Surrogate-model predictions

formula; functional; remark; work of separation [J/m²]
FeAl6 (100) on a HoNiSb (110) substrate; ML-predicted r²SCAN+rVV10; this method failed a lab check: work of separation; 2.31
ScPt (111) on a BeTe (110) substrate; ML-predicted r²SCAN+rVV10; this method failed a lab check: work of separation; 1.32
P4/mbm YB4(100) on P63/mmc LaSeF(10-12); ML-predicted r²SCAN+rVV10; this method failed a lab check: work of separation; 1.66
LuPd (111) on a RbPrSe2 (10-11) substrate; ML-predicted r²SCAN+rVV10; this method failed a lab check: work of separation; 0.96
Zn (0001) on a TaB2 (10-12) substrate; ML-predicted r²SCAN+rVV10; -; 2.75
TiO2 (101) (I41/amd) on a Na2Te (110) substrate; ML-predicted r²SCAN+rVV10; -; 0.68
Pnma Mg2SiO4(100) on P42/mnm MnF2(100); ML-predicted r²SCAN+rVV10; -; 0.79
Ce(111) on B-ended Ta2B(001) (CuAl2 structure); ML-predicted r²SCAN+rVV10; this method has passed no lab check, and failed one on pairs that react; 3.47
I4/mcm Ba3SiO5(110) on R-3c LaAlO3(01-12); ML-predicted r²SCAN+rVV10; -; 1.76
Dy (10-11) on a Ti3Al (10-10) substrate; ML-predicted r²SCAN+rVV10; -; 2.91
Nb3Ge (100) on a Ga3PO7 (11-20) substrate; ML-predicted r²SCAN+rVV10; this method failed a lab check: work of separation; 3.11
Ti5Al2C3 (0001) on a ZrB12 (111) substrate; ML-predicted r²SCAN+rVV10; -; 8.3
ScS (100) on a Ba2ZrO4 (001) substrate; ML-predicted r²SCAN+rVV10; this method failed a lab check: work of separation; 0.58
Fd-3m LuRh2(100) on Cmcm ScGe(111); ML-predicted r²SCAN+rVV10; -; 3.19
film of Pd (111) on TiAl-terminated Ti3AlN (111); ML-predicted r²SCAN+rVV10; this method has passed no lab check, and failed one on pairs that react; 5.26
VN (100) on a NdB6 (111) substrate; ML-predicted r²SCAN+rVV10; -; 1.42
ZrAl3 (001) on a CoGa3 (100) substrate; ML-predicted r²SCAN+rVV10; -; 2.78
TlInTe2 (110) on a tetragonal GeO2 (100) substrate; ML-predicted r²SCAN+rVV10; -; 0.37
YGe (111) on a trigonal Pr2O3 (0001) substrate; ML-predicted r²SCAN+rVV10; this method failed a lab check: work of separation; 1.32
Pnma SrCaGe(001) on R-3m NaInSe2(01-12); ML-predicted r²SCAN+rVV10; -; 1.02
VB2 (10-11) on a Zr2InN (0001) substrate; ML-predicted r²SCAN+rVV10; -; 4.28
NaHoS2 (10-14) on a SnO2 (100) substrate; ML-predicted r²SCAN+rVV10; -; 0.6
I41md NbAs(103) on P4/mbm V3B2(100); ML-predicted r²SCAN+rVV10; -; 3.6
Li3P (10-10) on a SrCl2 (111) substrate; ML-predicted r²SCAN+rVV10; -; 0.28
I41/amd YSi2(001) on I4/mmm Rb2HgO2(001); ML-predicted r²SCAN+rVV10; this method failed a lab check: work of separation; 0.35
Pm-3m YbIn(100) on P-62m Pd2Ge(11-21); ML-predicted r²SCAN+rVV10; -; 2.57
Pm-3m AuZn(110) on Fd-3m La2Zr2O7(110); ML-predicted r²SCAN+rVV10; this method failed a lab check: work of separation; 0.81
Ta2Ni (110) on a PdTe (10-10) substrate; ML-predicted r²SCAN+rVV10; -; 3.27
Fm-3m NdSb(100) on I41/amd Sn(110); ML-predicted r²SCAN+rVV10; -; 0.97
CoAl(110) on AlN(11−20) (wurtzite structure); ML-predicted r²SCAN+rVV10; this method failed its lab check; 2.02
TaNi3 (010) on a Zr3AlN (010) substrate; ML-predicted r²SCAN+rVV10; -; 5.15
Ta(110) on SrMoO4(001) (scheelite structure); ML-predicted r²SCAN+rVV10; this method failed a lab check: a work of adhesion's change between two substrates; 1.77